Estimated by a model fitted to DFT

[surrogate HSE06] monoclinic HfO2, W-on-Hf substitution and a single C atom replacing O side by side (remark: shallow levels aren't counted): transition level above valence band (+4/0) = 2.34 eV